Surrogate-model predictions for known or invented materials (not first-principles results):

formula  symmetry  functional  m_h* along c [m_0]
BeSe  R3m  ML-r2SCAN  1.35
AcI₂Cl  R3m  ML-r2SCAN+rVV10  1.63
Ce3Co2BiO8  P21  ML-r2SCAN+U  22.2
InGa₄Se₇  Pmn2₁  ML-r2SCAN+rVV10  7.6
La₂O₃  P3̄m1  ML-r2SCAN  1.40
CsLaZnS₃  Cmcm  ML-r2SCAN+rVV10  4.5
Al₂ZnGa₂NiC₁₆N₁₆  R3̄m  ML-r2SCAN+rVV10  5.0
Pr2GeO5  I41/amd  ML-r2SCAN  3.2
Cs₃NaH₂PdS  P1̄  ML-r2SCAN+rVV10  4.2
AgGa₅Te₈  P4̄2m  ML-r2SCAN+rVV10  3.4
ScAs₃S₆  R3  ML-r2SCAN+rVV10  1.21
K3Au3As2  R-3m  ML-r2SCAN+rVV10  0.74